YOBr (2L) by ML-r²SCAN+rVV10 (remark: this method failed a lab check) → work of separation W_sep 0.242 J/m^2
bilayer NbTe2I by ML-r²SCAN+rVV10 (remark: this method failed a lab check) → work of separation W_sep 0.280 J/m^2
bilayer Td-HfTe2 by ML-r²SCAN+rVV10 (remark: this method failed a lab check) → work of separation W_sep 0.310 J/m^2
MgCl₂ (2L) by ML-r²SCAN+rVV10 (remark: this method failed a lab check) → work of separation W_sep 0.168 J/m^2
MoNCl₃ (2L) by ML-r²SCAN+rVV10 (remark: this method failed a lab check) → work of separation W_sep 0.161 J/m^2
bilayer ZnIn2Te4 (group 160) by ML-r²SCAN+rVV10 (remark: this method failed a lab check) → work of separation W_sep 0.282 J/m^2
Bi₂Te₂Se (2L) by ML-r²SCAN+rVV10 (remark: this method failed a lab check) → work of separation W_sep 0.294 J/m^2
Ta₃SiTe₆ (2L) by ML-r²SCAN+rVV10 (remark: this method failed a lab check) → work of separation W_sep 0.362 J/m^2
Mn₂AsTe₂ (2L) by ML-r²SCAN+rVV10 (remark: this method failed a lab check) → work of separation W_sep 0.414 J/m^2
Li₂MoSe₄ (2L) by ML-r²SCAN+rVV10 (remark: this method failed a lab check) → work of separation W_sep 0.226 J/m^2
MnAs₂ (2L) by ML-r²SCAN+rVV10 (remark: this method failed a lab check) → work of separation W_sep 0.437 J/m^2
Nb₂AgSe₄ (2L) by ML-r²SCAN+rVV10 (remark: this method failed a lab check) → work of separation W_sep 0.413 J/m^2
Sb₂S₂O (2L) by ML-r²SCAN+rVV10 (remark: this method failed a lab check) → work of separation W_sep 0.352 J/m^2
TiNBr (2L) by ML-r²SCAN+rVV10 (remark: this method failed a lab check) → work of separation W_sep 0.245 J/m^2
CdAsSe₃ (2L) by ML-r²SCAN+rVV10 (remark: this method failed a lab check) → work of separation W_sep 0.266 J/m^2
ZnAsSe₃ (2L) by ML-r²SCAN+rVV10 (remark: this method failed a lab check) → work of separation W_sep 0.275 J/m^2